# Learned estimates of DFT results for real and hypothetical materials (not simulated directly)

When interstitial Cu (Cu<sub>i</sub>) diffusion in Cu<sub>2</sub>NiGaTe<sub>4</sub> (copper nickel gallium telluride) in No. 121 (ion charge: 1, path: the easiest) is calculated with ML-r2SCAN+rVV10 on a learned potential's paths, the migration energy ΔE<sub>m</sub> is 0.16 eV.

We ran ML-r2SCAN on a learned potential's paths on vacancy-mediated Ta self-diffusion in intermetallic Zr<sub>2</sub>Ta<sub>2</sub>Ti in No. 139 (path: the easiest) and found that its migration energy ΔE<sub>m</sub> is 1.03 eV.